Surrogate-model predictions

- Si, Al-O pair (AlSi–OSi): ML-estimated HSE06 binding energy of the complex (positive means attraction) for Al$_{Si}$ (q = -1) + O$_{Si}$ (q = +2) ⇌ (Al$_{Si}$–O$_{Si}$) (q = +1) 2.09 eV
- HfZrO$_{4}$ in Pc, No. 7, Ba-Be pair (BaHf–BeHf), ordered alloy: ML-HSE06 binding energy of the complex (positive means attraction) for neutral pair from neutral constituents 2.41 eV